Surrogate-model predictions

We ran ML-predicted r²SCAN+rVV10 on Sr-terminated SrMoO3(001) with a La(001) overlayer (remark: this method has passed no lab check, and failed one on pairs that react) and found that its ideal work of separation (W_sep) is 1.31 J m-2.

When Au(110) on NaBr(110) is calculated with ML-predicted r²SCAN+rVV10 (remark: this method failed a lab check: work of separation), the separation work is 0.59 J m-2.

We ran ML-predicted r²SCAN+rVV10 on TmAu(110) on AcH2(110) and found that its separation work is 1.58 J m-2.

When Fm-3m Ag(110) on Imm2 Cu2GeTe3(010) is calculated with ML-predicted r²SCAN+rVV10, the separation work is 1 J m-2.

When Cu6Sn5(001) on Ba4Sb2O(001) is calculated with ML-predicted r²SCAN+rVV10 (remark: this method failed a lab check: work of separation), the separation work is 1.24 J m-2.

We ran ML-predicted r²SCAN+rVV10 on P42/mnm Ti2N(210) on R-3c AlF3(10-14) (remark: this method failed a lab check: work of separation) and found that its separation work is 1.38 J m-2.

When TbZn(100) on CuAl2(211) is calculated with ML-predicted r²SCAN+rVV10, the separation work is 2.66 J m-2.

When P-3m1 Ag2F(10-10) on I4/mcm Ta2B(001) is calculated with ML-predicted r²SCAN+rVV10, the separation work is 3.43 J m-2.

We ran ML-predicted r²SCAN+rVV10 on ScSi(010) on Pd(100) and found that its separation work is 4 J m-2.

When InBi(102) on Hf(0001) is calculated with ML-predicted r²SCAN+rVV10, the separation work is 2.1 J m-2.

We ran ML-predicted r²SCAN+rVV10 on Sb2Te(0001) on Co2Si(001) and found that its separation work is 1.69 J m-2.

We ran ML-predicted r²SCAN+rVV10 on PdSe2(001) on Ba2ZnN2(001) and found that its separation work is 1 J m-2.